Learned estimates of DFT results (not first-principles results).

With ML-r2SCAN with HSE06 band edges, we obtain for YGa2 in contact with Ge (111) (remark: this method failed a lab check) an n-type barrier height of 0.38 eV.